Estimated by a model fitted to DFT

1. β-Si3N4 (P63/m), nearest-neighbour configuration of Zr occupying one Si site and interstitial Mn: ML-HSE06 fixed-charge binding energy (q = -2) 0.9 eV
2. zinc-blende ZnSe, Sn_Zn-H_i pair: ML-predicted HSE06 neutral binding energy 1.1 eV
3. 4H-SiC (P63mc), substitutional P on the Si site adjacent to one Zn atom in place of a host Si atom: ML-predicted HSE06 (remark: shallow levels aren't counted) +1/0 level relative to the VBM 0.03 eV
4. zinc-blende GaAs, first-neighbour pair formed by a single As atom replacing Ga and Sn at a site normally held by Ga: ML-predicted HSE06 binding energy (positive if they attract) (As_Ga(+2) + Sn_Ga(+1) → As_Ga–Sn_Ga(+3)) -0.58 eV
5. monoclinic HfO2 (P21/c), nearest-neighbor pair of a Cu atom at an interstitial site and Be in place of one Hf atom: ML-estimated HSE06 complex binding energy, Be_Hf(-2) + Cu_i(+1) → Be_Hf–Cu_i(-1) 1.85 eV
6. zinc-blende InP (F-43m), substitutional Ba on the In sublattice next to a Li atom at an interstitial site: ML-HSE06 binding energy for all-neutral constituents 1.57 eV
7. bulk 2H-WSe2, Ru_int in charge state 0: ML-r2SCAN rate-limiting migration barrier 1.44 eV
8. wurtzite AlN (P63mc), Zn on Al's site next to Zn on Al's site: ML-estimated HSE06 binding energy (attraction positive) for Zn_Al(0) + Zn_Al(0) → Zn_Al–Zn_Al(0) 0.17 eV